Surrogate-model predictions (not simulated directly).

## β-Al0.5Ga1.5O3/β-Al0.25In0.25Ga1.5O3 heterojunction, strained to β-Al1.25Ga0.75O3 (010)
an ML model of a dielectric-dependent hybrid with spin–orbit coupling results
remark: this method failed a lab check
conduction band lineup (second layer measured from the first layer): -0.58 eV